# Estimates from a network trained on simulations for real and hypothetical materials

When the Zr<sub>Y</sub> defect in AgBaSe<sub>3</sub>Y (No. 63) is calculated with ML-r2SCAN+rVV10 with HSE06 band edges (remark: further charges may be stable), the (-/0) level relative to the valence band maximum is 2.06 eV. We ran ML-r2SCAN+rVV10 with HSE06 band edges on Sb (0001)/Li<sub>3</sub>PO<sub>4</sub> (110) and found that its Φ<sub>Bn</sub> is 5.33 eV. We ran an ML model of a dielectric-dependent hybrid+SOC on the NaSbO<sub>3</sub>–Ba<sub>0.5</sub>Sr<sub>0.5</sub>Ti<sub>0.25</sub>Ge<sub>0.75</sub>O<sub>3</sub> heterointerface on LSAT(001) (remark: this method failed a lab check) and found that its CBO (Ba<sub>0.5</sub>Sr<sub>0.5</sub>Ti<sub>0.25</sub>Ge<sub>0.75</sub>O<sub>3</sub> − NaSbO<sub>3</sub>) is 1.32 eV. We ran ML-r2SCAN meta-GGA on a (110) slab of InSeZn<sub>2</sub> (No. 225) and found that its work function is 4.15 eV.